According to ML-HSE06 + SOC, a Hg₀.₆₈₇₅Zn₀.₂₅Cd₀.₀₆₂₅Te/Mg₀.₀₆₂₅Cd₀.₉₃₇₅Te heterostructure, strained to CdTe (001) (remark: this method failed a lab check) has a valence band offset Ev(Hg₀.₆₈₇₅Zn₀.₂₅Cd₀.₀₆₂₅Te) − Ev(Cd₀.₉₃₇₅Mg₀.₀₆₂₅Te) of 0.4 eV.
According to ML-r2SCAN+rVV10 with HSE06 band edges, a monoclinic NbAs₂ (001)/zinc-blende AlN (110) Schottky contact (remark: this method failed a lab check) has a Schottky barrier to the conduction band of 1.8 eV.
According to ML-r²SCAN, a dilute Zn impurity in tungsten (#223) has a ΔH_sol (elemental solute reference) of 1.0 eV.
At the ML-r²SCAN level, Sn₂Au₃Pd₂ (#123) shows a B0 of 125 GPa.
According to ML-r²SCAN, a crystalline Zr₃AlN₄/a-HfSiO₄ stack (remark: a learned potential made the glass; this method failed a lab check) has a metal gate effective work function of 4.3 eV.
At the ML-r2SCAN+U level, MoO3 (I-42d) (remark: without LO-TO splitting) shows a highest phonon wavenumber at q = 0 (without LO–TO splitting) of 1002 cm-1.
At the ML-r2SCAN+rVV10 level, a neutral In vacancy in BiInCa (#156) (In-rich) shows a formation energy of 0.3 eV.
At the ML-r²SCAN level, a Re₃Zr/a-ZrO₂ stack, with 7 interfacial O atoms per nm² (remark: a learned potential made the glass) shows a work of separation with slabs frozen at the interface geometry of 3.5 J/m².
According to ML-r²SCAN, SnY₂S₄ (#166) (at 300 K) has a lattice thermal conductivity κl in the absence of isotopic disorder of 2.2 W/(m K).
At the ML-r²SCAN level, a (111) slab of ZnCo₇N₂ (#225) shows a vacuum work function of 5.2 eV.
At the ML-r2SCAN+rVV10 level, the trigonal BaMg₂As₂ (0001)/tetragonal MnO₂ (100) interface (remark: this method failed a lab check) shows a work of separation of 1.7 J/m².
According to ML-r2SCAN+rVV10, a-Hf₀.₃₅B₀.₃₃Ca₀.₃₂O₁.₅₁₅ (remark: a learned potential made the glass) has a material density of 5.3 g cm⁻³.